Estimates, from a fitted model

# ML-estimated band-gap energy [electron volts]; ML-estimated thermal conductivity [W/(m K)]
Y<sub>2</sub>SeO<sub>2</sub> (P-3m1): 3.71, 8.0
Dy<sub>0.75</sub>HRh<sub>0.25</sub>Cl: 1.46, 1.76
Sr<sub>4</sub>Se<sub>3</sub>Te: 3.66, 4.28
SnKP: 1.06, 2.49
LiFe<sub>3</sub>Cl<sub>2</sub>O<sub>4</sub>: 2.00, 6.1
MgS0.5O0.5: 5.22, 9.2
BaSiAg2S4: 2.40, 0.54
CuCs<sub>3</sub>FS<sub>9</sub>: 1.88, 0.73
Al<sub>0.61</sub>As<sub>0.56</sub>Ga<sub>0.39</sub>Sb<sub>0.44</sub>: 1.46, 9.1
RbTbTe2 (R-3m): 2.25, 1.54
La<sub>0.96</sub>Fe<sub>0.95</sub>Ga<sub>0.05</sub>O<sub>3</sub>: 2.22, 5.4
BeBa<sub>2</sub>As<sub>2</sub>: 1.14, 1.36
Rb<sub>4</sub>MgP<sub>4</sub>Se<sub>12</sub>: 2.18, 0.75
SnS<sub>0.98</sub>Se<sub>0.02</sub>: 1.10, 1.30
TbAgTe2: 1.15, 0.91
Zn<sub>13</sub>V<sub>2</sub>N<sub>12</sub>: 1.87, 4.87
K<sub>2.85</sub>Rb<sub>0.15</sub>NaCr<sub>2</sub>O<sub>8</sub>: 2.83, 1.72
Li<sub>2</sub>MgSiS<sub>4</sub>: 4.24, 3.63
Ga<sub>2</sub>CaAs<sub>2</sub>: 0.74, 4.86
Zn<sub>4</sub>Nd<sub>3</sub>Cs<sub>3</sub>Te<sub>9</sub>S: 1.75, 0.62
InSb2BrO4: 2.56, 1.66
Sb0.33Bi0.67SeF (Pnma): 1.38, 0.87
Zr<sub>0.92</sub>Ti<sub>0.08</sub>Se<sub>2</sub> (P-3m1): 0.87, 4.31
Mg<sub>3</sub>Ag<sub>2</sub>S<sub>4</sub>: 2.86, 1.30